Machine-learning estimates, not calculations

When P4/nmm PbClF(001) on Pm-3m KZnF3(110) is calculated with estimated r2SCAN+rVV10, the ideal work of separation is 0.63 J/m².